# Predictions of a model fitted to DFT for real and hypothetical materials

When Rb<sub>2</sub>GaAlSn<sub>4</sub> intermetallic (No. 4) is calculated with ML-r²SCAN + spin-orbit coupling, the valence-band spin-splitting energy is 23.47 meV.
When SrAsF<sub>7</sub> (No. 2) is calculated with ML-r²SCAN + spin-orbit coupling, the valence-band spin-splitting energy is 0.00 meV.
When CaMgSi (calcium magnesium silicide) (No. 62) is calculated with ML-r²SCAN + spin-orbit coupling, the valence-band spin-splitting energy is 0.00 meV.
We ran ML-r²SCAN + spin-orbit coupling on YAuO<sub>2</sub> (yttrium gold oxide) (No. 194) and found that its valence-band spin-splitting energy is 0.00 meV.
When Ca3As2F (C2/c) is calculated with ML-r²SCAN + spin-orbit coupling, the valence-band spin-splitting energy is 0.00 meV.
We ran ML-r²SCAN + spin-orbit coupling on CsAg<sub>3</sub>Se<sub>2</sub> (cesium silver selenide) (No. 12) and found that its valence-band spin-splitting energy is 0.00 meV.
When C5H5Br2Ga (Pca21) is calculated with ML-r²SCAN + spin-orbit coupling, the valence-band spin-splitting energy is 4.21 meV.
We ran ML-r²SCAN + spin-orbit coupling on FrKZnSn intermetallic (No. 11) and found that its valence-band spin-splitting energy is 0.00 meV.
When RbGaAuS<sub>2</sub> (rubidium gallium gold sulfide) (No. 67) is calculated with ML-r²SCAN + spin-orbit coupling, the valence-band spin-splitting energy is 0.00 meV.
When FrRbCa<sub>2</sub>Sb<sub>2</sub> (francium rubidium calcium antimonide) (No. 99) is calculated with ML-r²SCAN + spin-orbit coupling, the valence-band spin-splitting energy is 0.80 meV.
We ran ML-r²SCAN + spin-orbit coupling on Na<sub>2</sub>ZnSiSe<sub>4</sub> (No. 125) and found that its valence-band spin-splitting energy is 0.00 meV.
When Lu<sub>2</sub>CdAgTe<sub>6</sub>Au (No. 4) is calculated with ML-r²SCAN + spin-orbit coupling, the valence-band spin-splitting energy is 34.29 meV.
When P<sub>12</sub>H<sub>8</sub>CuN<sub>3</sub>O<sub>5</sub> (No. 4) is calculated with ML-r²SCAN + spin-orbit coupling, the valence-band spin-splitting energy is 0.44 meV.
When RhBr<sub>2</sub>Cl (No. 70) is calculated with ML-r²SCAN + spin-orbit coupling, the valence-band spin-splitting energy is 0.00 meV.
We ran ML-r²SCAN + spin-orbit coupling on RbSc(TiO<sub>3</sub>)<sub>2</sub> (No. 148) and found that its valence-band spin-splitting energy is 0.00 meV.
When SbBr2F5 (P-1) is calculated with ML-r²SCAN + spin-orbit coupling, the valence-band spin-splitting energy is 0.00 meV.
When monoclinic potassium platinum chloride (K2PtCl8) (C2/m) is calculated with ML-r²SCAN + spin-orbit coupling, the valence-band spin-splitting energy is 0.00 meV.
We ran ML-r²SCAN + spin-orbit coupling on AgPdAuO<sub>4</sub> (silver palladium gold oxide) (No. 74) and found that its valence-band spin-splitting energy is 0.00 meV.
When SrCaCl<sub>4</sub> (strontium calcium chloride) (No. 166) is calculated with ML-r²SCAN + spin-orbit coupling, the valence-band spin-splitting energy is 0.00 meV.
When NaBr (sodium bromide) (No. 225) is calculated with ML-r²SCAN + spin-orbit coupling, the valence-band spin-splitting energy is 0.00 meV.
When Al<sub>3</sub>BN<sub>4</sub> (No. 8) is calculated with ML-r²SCAN + spin-orbit coupling, the valence-band spin-splitting energy is 0.05 meV.
When MgReN<sub>3</sub> (magnesium rhenium nitride) (No. 15) is calculated with ML-r²SCAN + spin-orbit coupling, the valence-band spin-splitting energy is 0.00 meV.
We ran ML-r²SCAN + spin-orbit coupling on Na<sub>2</sub>Y(CO<sub>3</sub>)(PO<sub>4</sub>) (No. 11) and found that its valence-band spin-splitting energy is 0.00 meV.
We ran ML-r²SCAN + spin-orbit coupling on TlK<sub>2</sub>CdBr<sub>5</sub> (thallium potassium cadmium bromide) (No. 140) and found that its valence-band spin-splitting energy is 0.00 meV.